A fitted model's guesses for materials that may not exist:

compound & symmetry & system & theory & remark & result \\
\hline
Ni(111) bonded to rock salt-type LiCl(001) & - & - & ML-r²SCAN+rVV10 with HSE06 band edges & - & electron barrier 3.8 eV \\
a-As28Sb8Te64 & - & - & ML-DFT-HSE06 & a learned potential made the glass & predicted gap without tail states 1.2 eV \\
K2Sb2P & Fmmm & - & ML-DFT-r2SCAN & - & electronic permittivity by r2SCAN 7.5 \\
MnPdB (301) surface & Fmmm & - & ML-DFT-PBEsol & - & surface energy 2.3 J/m2 \\
Rb3Pb2PaO6 (01-13) surface & P-3m1 & - & ML-DFT-r2SCAN & - & surface energy 0.4 J/m2 \\
amorphous 55.6Ta2O5–41.3WO3–3.2Ga2O3 (mol%) & - & - & ML-r²SCAN+rVV10 & a learned potential made the glass & Young's modulus 67 GPa \\
GaNb on amorphous SiO2 & - & - & ML-DFT-r2SCAN & a learned potential made the glass & unrelaxed work of separation 0.3 J/m² \\
BiLa3S6 & P21/m & - & ML-DFT-r2SCAN & - & static permittivity 34 \\
bcc rhenium & - & dilute Sc impurity & ML-DFT-r2SCAN & - & heat of solution from its element -0.3 eV \\
Cu2ZnSnTe3S & P1 & temperature: 300 & ML-DFT-r2SCAN & - & mean lattice thermal conductivity with one isotope of each element at 300 K by the Boltzmann equation in r2SCAN 6 W/(m K) \\
K6RaCl8 & Fm-3m & - & ML-r²SCAN+rVV10 & - & hole mass 7 m_e \\
C11H14ClN3Al2V & P-1 & - & ML-r²SCAN+rVV10 & - & hole mass 23 m_e \\